Calculated results with some random noise added

## monoclinic HfO2, first-neighbour pair formed by the O monovacancy and W occupying one Hf site
approximate HSE06 results
thermodynamic +2/+1 level above the valence band: 2.8 eV

## θ-Al2O3, Ga_Al substitution next to a H atom at an interstitial site
approximate HSE06 results
transition level for +1/-1 relative to the VBM: 4.12 eV